Estimates for ideal, clean interfaces

When MAX-phase V<sub>2</sub>GaC(10-10) deposited on monoclinic AlWO<sub>4</sub>(20-1) is calculated with surrogate r2SCAN+rVV10 (remark: this method failed a lab check: work of separation), the ideal work of separation is 1.73 J/m².

We ran surrogate r2SCAN+rVV10 on Pm-3m NbIr3(111) on P63/mmc Mg(10-10) and found that its ideal work of separation is 3.09 J/m².

We ran surrogate r2SCAN+rVV10 on cubic SrTiO<sub>3</sub>(110) deposited on cubic PbTe(100) and found that its ideal work of separation is 0.57 J/m².

We ran surrogate r2SCAN+rVV10 on Pnma ZrPtGe(001) on Cmcm TiSi2(021) and found that its ideal work of separation is 3.07 J/m².

We ran surrogate r2SCAN+rVV10 on Pmmn TaNi3(100) on Pm-3m Ca3SnO(110) (remark: this method failed a lab check: work of separation) and found that its ideal work of separation is 1.69 J/m².

We ran surrogate r2SCAN+rVV10 on a CoAl(110) coating on CrB-structured YSi(111) (remark: this method has passed no lab check, and failed one on pairs that react) and found that its ideal work of separation is 2.72 J/m².

We ran surrogate r2SCAN+rVV10 on cubic Mo<sub>3</sub>Ga(110) deposited on hexagonal C(0001) and found that its ideal work of separation is 1.04 J/m².

When orthorhombic Ru<sub>4</sub>Si<sub>3</sub>(010) deposited on rhombohedral AlF<sub>3</sub>(10-11) is calculated with surrogate r2SCAN+rVV10 (remark: this method failed a lab check: work of separation), the ideal work of separation is 0.62 J/m².